{"compound": "magnesium zinc oxide Mg3ZnO4", "space_group": "Pm-3m", "method": "ML-DFT-r2SCAN", "ε_elec from r2SCAN": 3.46}